{"compound": "SnSe glass (atomic ratio Sn:Se = 13:87)", "method": "ML-r²SCAN+D3", "remark": "a learned potential made the glass", "formation energy [eV atom⁻¹]": -0.02}
{"compound": "GaS glass (atomic ratio Ga:S = 22:78)", "method": "ML-r²SCAN+D3", "remark": "a learned potential made the glass", "formation energy [eV atom⁻¹]": -0.25}
{"compound": "melt-quenched amorphous Si₂₉Sb₂₉Te₄₂", "method": "ML-r²SCAN+D3", "remark": "a learned potential made the glass", "formation energy [eV atom⁻¹]": 0.06}
{"compound": "amorphous As27Ge16Si13Te44", "method": "ML-r²SCAN+D3", "remark": "a learned potential made the glass", "formation energy [eV atom⁻¹]": 0.07}
{"compound": "Mg–Si–O–N glass (31 at.% Mg, 16 at.% Si, 32.8 at.% O and 20.1 at.% N)", "method": "ML-r2SCAN", "remark": "a learned potential made the glass", "formation energy [eV atom⁻¹]": -2.16}
{"compound": "GaSiAsS glass (atomic ratio Ga:Si:As:S = 14:8:21:57)", "method": "ML-r²SCAN+D3", "remark": "a learned potential made the glass", "formation energy [eV atom⁻¹]": -0.37}
{"compound": "Si–Y–O–N glass (24.2 at.% Si, 15.5 at.% Y, 37.4 at.% O and 22.9 at.% N)", "method": "ML-r2SCAN", "remark": "a learned potential made the glass", "formation energy [eV atom⁻¹]": -2.52}
{"compound": "melt-quenched amorphous Si₁₂Sb₁₄Te₇₄", "method": "ML-r²SCAN+D3", "remark": "a learned potential made the glass", "formation energy [eV atom⁻¹]": 0.05}